Calculated results with some random noise added

* Hf0.5Zr0.5O2 in hafnia's polar orthorhombic form, with Hf and Zr in alternate (001) planes, Sc occupying one Hf site adjacent to La occupying one Zr site: approximate HSE06 (remark: the host may rearrange around La_Zr–Sc_Hf(+2); the host may rearrange around La_Zr(+1); the host may rearrange around Sc_Hf(+1)) binding energy for La_Zr(+1) + Sc_Hf(+1) → La_Zr–Sc_Hf(+2) 0.99 eV
* wurtzite GaN, Al(i), q = +1: approximate r2SCAN migration barrier (within the (0 0 1) plane) 1.24 eV
* rock-salt MgO, lithium in place of one magnesium atom paired with titanium replacing a magnesium atom: approximate HSE06 ε(0/-1) referenced to the valence band edge 5.08 eV
* bulk 2H-MoS2, V_S-H_i pair: approximate HSE06 binding energy (positive if they attract) (v_S(-1) + H_i(0) → v_S–H_i(-1)) 2.3 eV
* alpha-Al2O3, vacancy left by a missing O atom and C occupying one Al site on neighbouring sites: approximate HSE06 (remark: C_Al–v_O(-2) can rearrange into a lower defect; C_Al–v_O can rearrange into a lower defect; the host may rearrange around C_Al(-2)) energy lowering upon pairing, C_Al(-2) + v_O(0) → C_Al–v_O(-2) 2 eV
* monoclinic ZrO2, Ge_Zr-La_Zr complex: approximate HSE06 (remark: the host may rearrange around Ge_Zr–La_Zr(+1)) transition level above valence band (+1/0) 0.2 eV
* β-Si3N4, C_Si substitution paired with substitutional O on the N sublattice: approximate HSE06 (remark: the host may rearrange around O_N(-1)) pair binding energy at total charge -2 2.19 eV
* α-quartz SiO2 in P3221, substitutional C on the Si site as a nearest neighbour of Mg on the Si sublattice: approximate HSE06 (remark: C_Si–Mg_Si can rearrange into a lower defect; the host may rearrange around Mg_Si(0)) energy gain upon C_Si(0) + Mg_Si(0) → C_Si–Mg_Si(0) 1.38 eV
* bixbyite Sc2O3, single N atom replacing O immediately neighbouring the F_O substitutional defect: approximate HSE06 (remark: the host may rearrange around F_O–N_O(+5)) ε(+5/+3) referenced to the valence band edge 1.31 eV
* 3C-SiC, interstitial Al with charge +3: approximate HSE06 migration barrier (in all three dimensions) 3.23 eV
* hexagonal La2O3 in P-3m1, nearest-neighbor pair of an O_i interstitial and an O interstitial: approximate HSE06 pair binding energy for a Fermi level at the conduction band's bottom 0.95 eV
* rutile GeO2, O vacancy beside a vacancy on the Ge site: approximate HSE06 (remark: v_Ge–v_O(+2) can rearrange into a lower defect; the host may rearrange around v_Ge–v_O(+2); a lower state of v_Ge–v_O(+2) may be missing; v_Ge–v_O can rearrange into a lower defect; v_Ge(0) can rearrange into a lower defect; the host may rearrange around v_Ge(0); v_Ge can rearrange into a lower defect) binding energy when E_F lies at the valence band's top 2.48 eV
* rhombohedral LaAlO3, Ca substituting for La next to substitutional Hf on the Al sublattice: approximate HSE06 Fermi-level-dependent binding energy at the conduction band's bottom 0.14 eV
* polar orthorhombic HfO2, V_Hf vacancy next to an oxygen vacancy: approximate HSE06 (remark: the host may rearrange around v_Hf–v_O(+2); a lower state of v_Hf–v_O(+2) may be missing; the host may rearrange around v_Hf–v_O(+1)) +2/+1 level, VBM-referenced 1.06 eV
* InGaZnO4 in P2/m, Ga at a site normally held by Zn directly beside a vacancy on the Zn sublattice, an ordered alloy: approximate HSE06 (remark: the host may rearrange around v_Zn(0)) binding energy of the neutral pair 2.51 eV
* wurtzite AlN in P63mc, As in place of one N atom: approximate HSE06 (remark: As_N can rearrange into a lower defect) ε(+3/+2) referenced to the valence band edge 0.59 eV
* bulk hexagonal BN, 0 state of Pt_i: approximate HSE06 diffusion barrier (within the (0 0 1) plane) 0.33 eV
* diamond, Al on C's site next to N on C's site: approximate HSE06 binding energy (positive if they attract) (between neutral defects) 5.33 eV
* zinc-blende ZnS in F-43m, V_S vacancy: approximate HSE06 0/-1 level relative to the VBM 3.2 eV
* rutile (TiO2), magnesium substituting for titanium beside a Mg_Ti substitution: approximate HSE06 (remark: sensitive to the host's soft mode; the host may rearrange around Mg_Ti–Mg_Ti(0)) binding energy with pair and constituents neutral 0.85 eV
* zinc-blende CdTe in F-43m, As_Te substitution beside arsenic on the tellurium site: approximate HSE06 (remark: a lower state of As_Te–As_Te(-1) may be missing; a lower state of As_Te–As_Te(+1) may be missing) ε(+1/-1) − E_V 0.97 eV
* YF3, Fe(i) [0], orthorhombic, unpaired electrons: 2: approximate r2SCAN (remark: The lowest form's or the saddle's largest moves, in the smaller cell and then in HSE06, add up to over 0.8 Å, so HSE06's value is less sure) diffusion barrier (along [0 1 0]) 0.06 eV
* orthorhombic Si2N2O, B_Si-F_O complex: approximate HSE06 (remark: B_Si–F_O(-2) is lower with its parts further apart; the host may rearrange around B_Si–F_O(-2)) complex binding energy for total charge -2 -1.58 eV
* silicon, complex of Bi occupying one Si site and a single F interstitial at nearest-neighbour separation: approximate HSE06 pair binding energy for a Fermi level at the valence band's top -0.32 eV